Values estimated by a neural network for real and hypothetical materials.

According to ML-r2SCAN+rVV10, a film of hexagonal TaSi₂ (101̄0) on grossite CaAl₄O₇ (110), fit 2 (remark: this method failed a lab check) has a work per unit area to separate the interface into two free surfaces of 2.1 J/m2.